Ta2Co3Ni [P63/mmc]
functional: ML-r2SCAN
width of hyperbolic range: 0.00 eV

Mo<sub>2</sub>MgSe<sub>7</sub> [No. 1]
functional: ML-r2SCAN
cohesive energy: 3.8 eV/atom